Surrogate-model predictions

Ta(110)/Al$_{2}$SiO$_{5}$(001) interface by ML-r2SCAN+rVV10 (remark: this method failed a lab check: a work of adhesion's change between two substrates) => W$_{sep}$ 1.61 J/m^2